Machine-learning estimates, not calculations

At the ML-r2SCAN+rVV10 level, a SeO$_2$ (100) (P4$_2$/mbc)/LuPO$_4$ (110) (I4$_1$/amd) stack shows a work per unit area to separate the interface into two free surfaces of 0.63 J/m2.